Machine-learning estimates, not calculations

- hexagonal gallium(III) nitride, defect pair of an aluminum substitutional on gallium and a titanium substitutional on gallium: surrogate DFT-HSE06 complex binding energy (> 0 is attractive) for Al(Ga)⁰ + Ti(Ga)¹⁺ → (Al(Ga)-Ti(Ga))¹⁺ 0.01 eV
- corundum aluminum oxide in R3̄c, vacancy-mediated arsenic diffusion on the oxygen sublattice, q=-1: ML-predicted DFT-r2SCAN migration barrier 4.8 eV
- diamond cubic silicon, defect pair of palladium at a substitutional site and tellurium at a substitutional site: estimated DFT-HSE06 (remark: shallow levels aren't counted) ε(1+/0) − Ev 0.69 eV
- quartz (silicon dioxide) in P3₂21, defect pair of a silver substitutional on silicon and a fluorine substitutional on oxygen: estimated DFT-HSE06 (remark: shallow levels aren't counted) ε(1+/0) − Ev 0.76 eV
- zinc-blende cadmium telluride in F4̄3m, vacancy-mediated tungsten diffusion on the cadmium sublattice, q=-1: estimated DFT-HSE06 migration barrier 1.8 eV
- HfZrO₄ (HZO) in Pc, defect pair of a cadmium substitutional on zirconium and an indium substitutional on zirconium, ordered alloy phase: ML-predicted DFT-HSE06 (remark: shallow levels aren't counted) ε(2-/3-) − Ev 1.39 eV
- orthorhombic disilicon dinitride oxide in Cmc2₁, vacancy-mediated carbon diffusion on the nitrogen sublattice, q=0: ML-estimated DFT-HSE06 migration barrier 4.72 eV
- zinc-blende ZnS in F4̄3m, interstitial niobium diffusion, q=+3: surrogate DFT-r2SCAN migration barrier 1.37 eV
- monoclinic hafnia in P2₁/c, defect pair of a titanium substitutional on hafnium and interstitial cobalt: ML-DFT-HSE06 (remark: shallow levels aren't counted) Ec − ε(2+/1+) 2.96 eV
- 4H-silicon carbide in P6₃mc, vacancy-mediated niobium diffusion on the silicon sublattice, q=-1: ML-DFT-HSE06 migration barrier 4.59 eV
- anatase (titania), defect pair of a calcium substitutional on titanium and a hafnium substitutional on titanium: surrogate DFT-HSE06 (remark: shallow levels aren't counted) ε(0/2-) − Ev 1.24 eV
- rhombohedral yttrium oxyfluoride in R3̄m, interstitial iron diffusion, q=+2: ML-predicted DFT-HSE06 migration barrier 2.36 eV
- zinc-blende boron nitride in F4̄3m, interstitial lutetium diffusion, q=+1: ML-DFT-HSE06 migration barrier 1.76 eV
- InGaZnO4 in P2/m, Cd on Ga's site next to F on O's site, an ordered alloy: ML-DFT-HSE06 complex binding energy (> 0 is attractive) for neutral defects 3.05 eV
- zinc-blende SiGe in F4̄3m, defect pair of interstitial hydrogen and interstitial lithium, ordered alloy phase: ML-DFT-HSE06 (remark: shallow levels aren't counted) ε(2+/0) − Ev 0 eV
- beta-gallium(III) oxide in C2/m, defect pair of a phosphorus substitutional on oxygen and a zinc substitutional on gallium: ML-estimated DFT-HSE06 complex binding energy (> 0 is attractive) for P(O)⁵⁺ + Zn(Ga)¹⁺ → (P(O)-Zn(Ga))⁶⁺ 3.56 eV
- cubic gallium(III) phosphide, defect pair of a strontium substitutional on gallium and interstitial fluorine: surrogate DFT-HSE06 (remark: shallow levels aren't counted) ε(0/2-) − Ev 0.78 eV
- antiferrodistortive STO, defect pair of a tungsten substitutional on titanium and an oxygen vacancy: estimated DFT-HSE06 (remark: shallow levels aren't counted) ε(3+/2+) − Ev 3.13 eV
- 2H-aluminum nitride, defect pair of a potassium substitutional on aluminum and interstitial lithium: estimated DFT-HSE06 complex binding energy (> 0 is attractive) for K(Al)⁰ + Liᵢ¹⁺ → (K(Al)-Liᵢ)¹⁺ 0.82 eV
- garnet Y₃Al₅O₁₂ in Ia3̄d, interstitial arsenic diffusion, q=-1: ML-predicted DFT-r2SCAN migration barrier 0.68 eV
- rhombohedral LaAlO3 in R-3c, C on La's site next to interstitial La: ML-estimated DFT-HSE06 complex binding energy (> 0 is attractive) for EF = Ev + Eg/2 1.45 eV
- α-SnO in P4/nmm, Be on Sn's site next to interstitial Fe: ML-predicted DFT-HSE06 (remark: shallow levels aren't counted) ε(1+/0) − Ev 0.02 eV
- HfSiO₄ (hafnium orthosilicate) in I4₁/amd, defect pair of a strontium substitutional on silicon and an oxygen vacancy: estimated DFT-HSE06 (remark: shallow levels aren't counted) ε(2+/0) − Ev 1.41 eV
- bcc molybdenum in Im3̄m, vacancy-mediated arsenic diffusion on the molybdenum sublattice: ML-DFT-r2SCAN migration barrier 1.54 eV
- bixbyite indium(III) oxide in Ia3̄, defect pair of a phosphorus substitutional on indium and a scandium substitutional on indium: ML-estimated DFT-HSE06 complex binding energy (> 0 is attractive) for P(In)²⁺ + Sc(In)⁰ → (P(In)-Sc(In))²⁺ 0.31 eV
- cubic diamond (carbon), defect pair of chlorine at a substitutional site and interstitial sodium: ML-predicted DFT-HSE06 complex binding energy (> 0 is attractive) for neutral defects 3.64 eV
- rutile stannic oxide in P4₂/mnm, defect pair of a fluorine substitutional on oxygen and a manganese substitutional on tin: ML-predicted DFT-HSE06 (remark: shallow levels aren't counted) ε(3+/2+) − Ev 0.02 eV
- wurtzite BeO in P63mc, Ti on Be's site next to interstitial Fe: surrogate DFT-HSE06 complex binding energy (> 0 is attractive) for Ti(Be)²⁺ + Feᵢ³⁺ → (Ti(Be)-Feᵢ)⁵⁺ -3.33 eV
- zinc-blende gallium antimonide, defect pair of a fluorine substitutional on antimony and a tantalum substitutional on gallium: ML-predicted DFT-HSE06 complex binding energy (> 0 is attractive) for neutral defects 0.62 eV
- cubic Y2O3 in Ia-3, Nb on Y's site next to interstitial O: surrogate DFT-HSE06 (remark: shallow levels aren't counted) Ec − ε(2+/0) 4.22 eV
- β-silicon nitride in P6₃/m, vacancy-mediated carbon diffusion on the nitrogen sublattice, q=0: ML-estimated DFT-r2SCAN migration barrier 4.98 eV
- 2H-molybdenum disulphide, defect pair of a carbon substitutional on sulfur and interstitial cobalt: ML-DFT-HSE06 complex binding energy (> 0 is attractive) for neutral defects 1.57 eV